# Estimates from a network trained on simulations for known or invented materials (not first-principles results)

Q: What does ML-r2SCAN give for Ca0.8Ta0.15Al0.05 metallic glass (remark: a learned potential made the glass)?
A: The ΔE_form is 0.18 eV atom⁻¹.